Surrogate-model predictions

| Compound | Symmetry | Case | Theory | Result |
|---|---|---|---|---|
| α-SnO | - | Ta_Sn-V_O pair | surrogate HSE06 | binding energy associated with Ta_Sn(+1) + v_O(+2) → Ta_Sn–v_O(+3) -0.37 eV |
| β-Ga2O3 | - | O interstitial next to the Sc_Ga substitutional defect | ML-HSE06 | defect-pair binding energy for Sc_Ga(0) + O_i(-2) → Sc_Ga–O_i(-2) 0.88 eV |
| monoclinic HfO2 | P21/c | N on O's site next to a vacancy of Hf | surrogate HSE06 | binding energy with pair and constituents neutral 4.17 eV |
| rutile GeO2 | P42/mnm | Cu_i defect directly beside the H_i defect | ML-estimated HSE06 | binding energy of the pair in charge state +2 -0.03 eV |
| corundum (Al2O3) | - | Ge on Al's site next to In on Al's site | ML-HSE06 | binding energy (positive if they attract) (Ge_Al(-1) + In_Al(-2) → Ge_Al–In_Al(-3)) 0.3 eV |
| HfZrO4 | Pc | nearest-neighbor pair of a copper interstitial and phosphorus at an oxygen site, an ordered alloy | surrogate HSE06 | binding energy (attraction positive) for P_O(-1) + Cu_i(-1) → P_O–Cu_i(-2) 0.68 eV |
| baddeleyite (ZrO2) | - | Ti_Zr-Na_i complex | ML-HSE06 | defect-pair binding energy for Ti_Zr(0) + Na_i(+1) → Ti_Zr–Na_i(+1) 0.36 eV |
| InGaZnO4 | P2/m | Re_Ga-H_i complex, an ordered alloy | estimated HSE06 | binding energy associated with Re_Ga(+4) + H_i(+1) → Re_Ga–H_i(+5) -1.1 eV |
| zinc-blende CdTe | - | Cl on Te's site next to interstitial K | estimated HSE06 | fixed-charge binding energy for Cl_Te(+1) + K_i(+1) → Cl_Te–K_i(+2) -0.21 eV |
| bulk 2H-MoS2 | - | single Sr atom replacing Mo immediately neighbouring a single N atom replacing S | estimated HSE06 | binding energy (positive if they attract) (N_S(-1) + Sr_Mo(-1) → N_S–Sr_Mo(-2)) 0.36 eV |
| zincblende Si0.5Ge0.5 | - | pair made of a vanadium dopant on a Si site and N at an interstitial site, alloy in an ordered configuration | ML-estimated HSE06 | E_bind (Fermi level at the conduction band minimum, positive if bound) 0.23 eV |
| hexagonal La2O3 | P-3m1 | one F atom in place of a host O atom and substitutional Mg on the La site side by side | ML-HSE06 | binding energy (positive if they attract) (Fermi level at the conduction band's bottom) 0.26 eV |
| bixbyite In2O3 | - | Sb_In-Ni_i complex | surrogate HSE06 | charge-conserving binding energy for Sb_In(+2) + Ni_i(+2) → Sb_In–Ni_i(+4) -1.54 eV |
| 2H-AlN | - | Na atom at an interstitial site beside a Mn_Al substitution | ML-estimated HSE06 | binding energy associated with Mn_Al(+1) + Na_i(+1) → Mn_Al–Na_i(+2) -0.31 eV |
| 2H-WSe2 | P63/mmc | 1NN complex of Zn on the W sublattice with Te at a site normally held by Se | ML-HSE06 | energy gain upon Te_Se(0) + Zn_W(0) → Te_Se–Zn_W(0) 0.41 eV |
| zinc-blende AlAs | - | substitutional Zn on the Al sublattice next to a vacancy on the As site | ML-estimated HSE06 | reaction energy gain for Zn_Al(-1) + v_As(+1) → Zn_Al–v_As(0) 0.99 eV |
| 4H-SiC | - | Si occupying one C site adjacent to an extra Fe atom between lattice sites | ML-estimated HSE06 | binding energy associated with Si_C(+1) + Fe_i(+2) → Si_C–Fe_i(+3) 0.96 eV |
| rutile TiO2 | - | Ge on the Ti site next to La replacing a Ti atom | estimated HSE06 | binding energy at E_F = mid-gap 0.05 eV |
| tetragonal SrTiO3 | - | substitutional Zr on the Ti site with one Fe atom in place of a host Ti atom as its nearest neighbour | estimated HSE06 | binding energy (positive if they attract) (Fe_Ti(-1) + Zr_Ti(0) → Fe_Ti–Zr_Ti(-1)) -0.09 eV |
| rhombohedral LaAlO3 | - | nearest-neighbour pair of N at a site normally held by O and one Ca atom in place of a host La atom | ML-estimated HSE06 | binding energy of the -1 complex 0.06 eV |
| CuAu-I ordered InGaAs2 | P-4m2 | nearest-neighbour pair of Zn at a site normally held by Ga and the Mn interstitial, an ordered alloy | surrogate HSE06 | binding energy (positive if they attract) (Zn_Ga(-1) + Mn_i(+1) → Zn_Ga–Mn_i(0)) 0.56 eV |
| β-Si3N4 | - | N-on-Si substitution next to one K atom in place of a host Si atom | surrogate HSE06 | fixed-charge binding energy for K_Si(-2) + N_Si(0) → K_Si–N_Si(-2) 2.62 eV |
| zinc-blende GaAs | - | C-on-As substitution next to the Cl_i defect | ML-predicted HSE06 | equilibrium binding energy at the valence band's top 0.9 eV |
| rutile SnO2 | - | fluorine in place of one oxygen atom paired with a P_O substitution | ML-estimated HSE06 | binding energy (positive if they attract) (F_O(+1) + P_O(-1) → F_O–P_O(0)) 0.85 eV |
| low quartz (SiO2) | - | nearest-neighbor pair of rhenium substituting for silicon and carbon replacing an oxygen atom | ML-HSE06 | complex binding energy with E_F at the valence band's top -1.87 eV |
| cubic BN | - | Mg on B's site next to interstitial Na | estimated HSE06 | energy released by the reaction Mg_B(0) + Na_i(+1) → Mg_B–Na_i(+1) 0.87 eV |
| cubic Sc2O3 | - | In substituting for Sc paired with Li on the Sc site | estimated HSE06 | binding energy of the pair in charge state 0 0.24 eV |
| wurtzite GaN | - | Ge on Ga's site next to interstitial Cu | ML-HSE06 | energy gain upon Ge_Ga(+1) + Cu_i(+1) → Ge_Ga–Cu_i(+2) -0.41 eV |
| zinc-blende GaP | - | 1NN complex of the Be_i defect with the Al_Ga substitutional defect | estimated HSE06 | energy lowering upon pairing, Al_Ga(0) + Be_i(+2) → Al_Ga–Be_i(+2) 0.06 eV |
| rock-salt MgO | - | nearest-neighbour configuration of S on the O sublattice and the Cu-on-Mg substitution | estimated HSE06 | binding energy (attraction positive) for Cu_Mg(-1) + S_O(0) → Cu_Mg–S_O(-1) 0.88 eV |
| cubic BAs | - | Na on B's site next to Sn on B's site | surrogate HSE06 | binding energy evaluated at the conduction band's bottom 0.78 eV |
| zinc-blende InP | - | O interstitial and a single Be atom replacing In side by side | estimated HSE06 | reaction energy gain for Be_In(-1) + O_i(0) → Be_In–O_i(-1) 0.41 eV |